Output of a DFT surrogate.

Q: What does ML-r2SCAN give for monoclinic Al15Cl15In2S3 (P21/c, no. 14) (remark: without LO-TO splitting)?
A: The top optical phonon is 572 cm⁻¹.

Task: estimate the ML-r2SCAN result for trigonal Bi4Hf4TiZr (P-3m1, no. 164).
Answer: bulk modulus 97 GPa

Q: What does ML-r2SCAN give for crystalline RhMoN2 on top of amorphous Al2O3 (remark: a learned potential made the glass; this method failed a lab check)?
A: The effective work function is 4.2 eV.

Q: What does ML-r2SCAN give for monoclinic As2CaNiO7 (P21/c, no. 14)?
A: The mean electron mass is 0.5 electron masses.

Task: estimate the ML-r2SCAN+rVV10 result for amorphous Si58Y28Sr14 oxide (remark: a learned potential made the glass).
Answer: formation energy -3.3 eV/atom

Task: estimate the ML-HSE06 + spin-orbit coupling result for In0.8125Ga0.1875Sb/In0.1875Al0.8125Sb on InSb(110) (remark: this method failed a lab check).
Answer: hole barrier from the first layer into the second 0.2 eV

Task: estimate the ML-HSE06 result for F on the O site (F_O) in trigonal O6SnSrTe (P312, no. 149) (remark: further charges may be stable).
Answer: transition level above valence band (+1/0) 3.6 eV

Task: estimate the ML-r2SCAN+U result for orthorhombic CuFMnO3 (Imma, no. 74).
Answer: energy of formation -1.5 eV per atom